{"formula": "interface between Be₃Ti and amorphous SiO₂", "xc": "ML-r²SCAN", "remark": "a learned potential made the glass", "unrelaxed W_sep [J/m²]": 2.53}
{"formula": "Sb3Ir on amorphous ZrO2", "xc": "ML-r²SCAN", "remark": "a learned potential made the glass", "unrelaxed W_sep [J/m²]": 0.28}